Surrogate-model predictions

compound	symmetry	case	theory	result
4H-SiC	P63mc	Cl on C's site next to Sn on C's site	surrogate HSE06	association energy ((Cl(C)-Sn(C))[3+] from Cl(C)[3+] + Sn(C)[0], positive means attraction) 0.1 eV
alpha-Al2O3	R-3c	Ca on Al's site next to Sc on Al's site	surrogate HSE06	association energy (Fermi level at the valence band maximum, positive means attraction) 0.01 eV